Estimates for ideal, clean interfaces

| crystal | functional | remark | reversible work per unit area to separate the interface into two free surfaces [J/m²] |
|---|---|---|---|
| B-ended HfB2(0001) with a CuAu(101) overlayer | estimated r2SCAN+rVV10 | this method has passed no lab check, and failed one on pairs that react | 3.3 |
| corundum-type Al2O3(01−12) with a Ca(001) overlayer | estimated r2SCAN+rVV10 | this method failed a lab check: a work of adhesion's change between two substrates | 1.2 |